A vacant S site (VS) in monoclinic Cu₂MgSiO₃S (space group Cm, No. 8) was studied in ML-DD-RSH-CAM (remark: further charges may be stable), where its (0/-1) level relative to the valence band maximum equals 3.41 eV.
Mg replacing Sc (MgSc) in monoclinic BaSc₂Ge₃O₁₀ (space group P2₁/m, No. 11) was studied in ML-r2SCAN with HSE06 band edges (remark: further charges may be stable), where its (0/-1) level relative to the valence band maximum equals 1.44 eV.
Within ML-r2SCAN with HSE06 band edges, Na on Ca's site in CaS (space group Fm-3m) (remark: further charges may be stable) is found to have a (0/-1) level relative to the valence band maximum of 0.40 eV.
Within ML-HSE06 hybrid DFT, a Be-on-Ge antisite (BeGe) in tetragonal Na₂BeGeS₄ (space group I4̄, No. 82) (remark: further charges may be stable) is found to have a (0/-1) level relative to the valence band maximum of 1.16 eV.
Within ML-r2SCAN with HSE06 band edges, Hf replacing Sn (HfSn) in cubic Sn₃N₄ (space group Fd3̄m, No. 227) (remark: further charges may be stable) is found to have a (0/-1) level relative to the valence band maximum of 2.35 eV.
Li replacing Sr (LiSr) in double perovskite Sr₂MgWO₆ (space group I4/m, No. 87) was studied in ML-r2SCAN with HSE06 band edges (remark: further charges may be stable), where its (0/-1) level relative to the valence band maximum equals 0.95 eV.
Cr replacing Nb (CrNb) in tetragonal KNaScNbO₅ (space group P4/nmm, No. 129) was studied in ML-r2SCAN with HSE06 band edges (remark: further charges may be stable), where its (0/-1) level relative to the valence band maximum equals 2.77 eV.
Within ML-HSE06 hybrid DFT, Cl replacing O (ClO) in tetragonal KTcO₄ (space group I4₁/a, No. 88) (remark: further charges may be stable) is found to have a (0/-1) level relative to the valence band maximum of 4.53 eV.
As replacing S (AsS) in monoclinic ZrS₃ (space group P2₁/m, No. 11) was studied in ML-HSE06 hybrid DFT (remark: further charges may be stable), where its (0/-1) level relative to the valence band maximum equals 1.34 eV.
Within ML-r2SCAN with HSE06 band edges, Ni replacing Ca (NiCa) in orthorhombic CaSiN₂ (space group Pbca, No. 61) (remark: further charges may be stable) is found to have a (0/-1) level relative to the valence band maximum of 2.15 eV.
Within ML-DD-RSH-CAM, As on Al's site in Al5As3S3 (space group Pc) (remark: further charges may be stable) is found to have a (0/-1) level relative to the valence band maximum of 2.42 eV.
Within ML-HSE06 hybrid DFT, Rb on Mg's site in BaMg5As4 (space group P-3m1) (remark: further charges may be stable) is found to have a (0/-1) level relative to the valence band maximum of 0.09 eV.
Within ML-r2SCAN with HSE06 band edges, Er replacing Hf (ErHf) in rhombohedral MgHfN₂ (space group R3̄m, No. 166) (remark: further charges may be stable; 4f levels left out) is found to have a (0/-1) level relative to the valence band maximum of 0.00 eV.
Cl on O's site in KMgP3O9 (space group P-6c2) was studied in ML-r2SCAN with HSE06 band edges (remark: further charges may be stable), where its (0/-1) level relative to the valence band maximum equals 4.05 eV.
Within ML-HSE06 hybrid DFT, a H interstitial defect (Hᵢ) in monoclinic Sr₃W₂O₉ (space group C2/c, No. 15) (remark: further charges may be stable) is found to have a (0/-1) level relative to the valence band maximum of 4.14 eV.
Li replacing Zn (LiZn) in kesterite Ag₂ZnSnS₄ was studied in ML-r2SCAN with HSE06 band edges (remark: further charges may be stable), where its (0/-1) level relative to the valence band maximum equals 0.07 eV.
F replacing S (FS) in tetragonal SiS₂ (space group I4̄2d, No. 122) was studied in ML-HSE06 hybrid DFT (remark: further charges may be stable), where its (0/-1) level relative to the valence band maximum equals 2.94 eV.
Mg replacing In (MgIn) in hexagonal InP (space group P6₃mc, No. 186) was studied in ML-DD-RSH-CAM (remark: further charges may be stable), where its (0/-1) level relative to the valence band maximum equals 0.04 eV.
Within ML-r2SCAN with HSE06 band edges, Si on N's site in YN (space group Fm-3m) (remark: further charges may be stable) is found to have a (0/-1) level relative to the valence band maximum of 0.98 eV.
A vacant Ga site (VGa) in rhombohedral GaS (space group R3̄m, No. 166) was studied in ML-r2SCAN+rVV10 with HSE06 band edges (remark: further charges may be stable), where its (0/-1) level relative to the valence band maximum equals 0.15 eV.
A vacant Ni site (VNi) in cubic Ni₃Sn₂Si₃P₆ (space group I4̄3m, No. 217) was studied in ML-HSE06 hybrid DFT (remark: further charges may be stable), where its (0/-1) level relative to the valence band maximum equals 0.05 eV.
Within ML-HSE06 hybrid DFT, Ga replacing Al (GaAl) in tetragonal Al₂CS (space group P4̄m2, No. 115) (remark: further charges may be stable) is found to have a (0/-1) level relative to the valence band maximum of 1.81 eV.
Mg on Al's site in Al11O15N (space group P1) was studied in ML-HSE06 hybrid DFT (remark: further charges may be stable), where its (0/-1) level relative to the valence band maximum equals 1.23 eV.
Within ML-DD-RSH-CAM, V on Al's site in Ga7AlO12 (space group P-1) (remark: further charges may be stable) is found to have a (0/-1) level relative to the valence band maximum of 5.03 eV.
O vacancy in Ag3NbO4 (space group P-1) was studied in ML-HSE06 hybrid DFT (remark: further charges may be stable), where its (0/-1) level relative to the valence band maximum equals 1.90 eV.
Within ML-r2SCAN with HSE06 band edges, a Ca-on-vanadium antisite (Ca_V) in monoclinic CaV₂O₆ (space group C2/m, No. 12) (remark: further charges may be stable) is found to have a (0/-1) level relative to the valence band maximum of 2.68 eV.
Within ML-r2SCAN with HSE06 band edges, W replacing Ta (WTa) in monoclinic CaAlTaO₅ (space group C2/c, No. 15) (remark: further charges may be stable) is found to have a (0/-1) level relative to the valence band maximum of 4.56 eV.
Within ML-HSE06 hybrid DFT, a vacant S site (VS) in triclinic AuInMoS₄ (space group P1, No. 1) (remark: further charges may be stable) is found to have a (0/-1) level relative to the valence band maximum of 1.05 eV.
Within ML-HSE06 hybrid DFT, Sb replacing Te (SbTe) in rhombohedral InTe (space group R3m, No. 160) (remark: further charges may be stable) is found to have a (0/-1) level relative to the valence band maximum of 0.01 eV.
Within ML-r2SCAN with HSE06 band edges, Sc replacing Te (ScTe) in monoclinic Zn₂Te₃O₈ (space group C2/c, No. 15) (remark: further charges may be stable) is found to have a (0/-1) level relative to the valence band maximum of 1.33 eV.
Mg replacing Ga (MgGa) in orthorhombic LaGaO₃ (space group Pnma, No. 62) was studied in ML-r2SCAN with HSE06 band edges (remark: further charges may be stable), where its (0/-1) level relative to the valence band maximum equals 0.61 eV.